Estimated by a model fitted to DFT

According to estimated DFT-HSE06, the N_Si–Si_i pair in Si has a pairing energy for EF at the CBM (positive if bound) of 3.77 eV.
According to estimated DFT-HSE06, the Hf_Ga–Cl_i pair in GaN has a pairing energy for EF at the CBM (positive if bound) of 0.99 eV.
According to ML-predicted DFT-HSE06, the Fe_Al–Zn_Al pair in α-Al2O3 has a pairing energy for Fe_Al^• + Zn_Al^× -> (Fe_Al-Zn_Al)^• (positive if bound) of 0.63 eV.